A fitted model's guesses for materials that may not exist

Within ML-HSE06 with spin–orbit coupling, the junction between ZnxCd1−xTe (x = 0.875) and In0.625Al0.1875Ga0.1875As grown on GaSb(001) (remark: this method failed a lab check) is found to have an electron barrier from the first layer into the second of -1.21 eV.
InAs0.0625P0.9375/AlAs0.5P0.5 on GaAs(001) was studied in ML-HSE06 with spin–orbit coupling (remark: this method failed a lab check), where its electron barrier from the first layer into the second equals 0.11 eV.
Within ML-HSE06 with spin–orbit coupling, the junction between GaAs1−xSbx (x = 0.6875) and AlxGa1−xSb (x = 0.1875) grown on AlAs0.375Sb0.625(001) (remark: this method failed a lab check) is found to have an electron barrier from the first layer into the second of 0.44 eV.
Within ML-HSE06 with spin–orbit coupling, the junction between InAs and AlAs1−xSbx (x = 0.9375) grown on InP(001) (remark: this method failed a lab check) is found to have an electron barrier from the first layer into the second of 1.06 eV.
Within ML-HSE06 with spin–orbit coupling, the junction between InxGa1−xSb (x = 0.25) and In0.6875Ga0.3125As0.4375P0.5625 grown on InP(001) (remark: this method failed a lab check) is found to have an electron barrier from the first layer into the second of -0.51 eV.
Within ML-HSE06 with spin–orbit coupling, the junction between AlSb and AlAs1−xSbx (x = 0.6875) grown on GaSb(001) (remark: this method failed a lab check) is found to have an electron barrier from the first layer into the second of -0.22 eV.
Within ML-HSE06 with spin–orbit coupling, In0.5Al0.4375Ga0.0625As/In0.5Ga0.5As on InP(001) (remark: this method failed a lab check) is found to have an electron barrier from the first layer into the second of -0.42 eV.
Within ML-HSE06 with spin–orbit coupling, GaAs0.9375Sb0.0625/Al0.375Ga0.625As on GaAs(110) (remark: this method failed a lab check) is found to have an electron barrier from the first layer into the second of 0.33 eV.
Within ML-HSE06 with spin–orbit coupling, AlAs0.3125P0.6875/AlAs0.375Sb0.625 on InAs(001) (remark: this method failed a lab check) is found to have an electron barrier from the first layer into the second of 0.65 eV.
Within ML-HSE06 with spin–orbit coupling, the junction between MgS1−xSex (x = 0.5) and InxAl1−xSb (x = 0.1875) grown on GaAs(001) (remark: this method failed a lab check) is found to have an electron barrier from the first layer into the second of -0.28 eV.
the junction between Al0.3125Ga0.6875As0.3125P0.6875 and Al0.4375Ga0.5625As0.9375Sb0.0625 grown on GaAs0.1875P0.8125(001) was studied in ML-HSE06 with spin–orbit coupling (remark: this method failed a lab check), where its electron barrier from the first layer into the second equals -0.05 eV.
Within ML-HSE06 with spin–orbit coupling, the junction between InxGa1−xAs (x = 0.4375) and ZnS0.5Se0.4375Te0.0625 grown on GaAs(001) (remark: this method failed a lab check) is found to have an electron barrier from the first layer into the second of 0.55 eV.